ML-r²SCAN predicts that a neutral V vacancy in AlVO4 [P-1] (V-rich) has a ΔM_net of 1.00 μ_B. ML-r²SCAN gives a neutral W vacancy in SrWGe3 [P63/mmc, No. 194] (tungsten-rich environment) a ΔM_net of 0.01 μ_B. ML-r²SCAN gives a neutral Bi vacancy in Bi6IrO12 [R-3, No. 148] (bismuth-rich environment) a ΔM_net of 0.95 μ_B. ML-r²SCAN gives a neutral Zn vacancy in LaNiZnN [P4/nmm, No. 129] (zinc-rich environment) a ΔM_net of -0.01 μ_B. ML-r²SCAN gives a neutral Ti vacancy in η-Ti3NiAl2O (titanium-rich environment) a ΔM_net of 0.00 μ_B. ML-r²SCAN gives a neutral O vacancy in Si3ZrO8 [I-42m, No. 121] (oxygen-rich environment) a ΔM_net of 0.00 μ_B. ML-r²SCAN predicts that a neutral O vacancy in nickel orthogermanate [Pbam, No. 55] (oxygen-rich environment) has a ΔM_net of 0.00 μ_B. ML-r²SCAN gives a neutral B vacancy in Li2Y3B4 [P-3m1, No. 164] (boron-rich environment) a ΔM_net of 0.01 μ_B.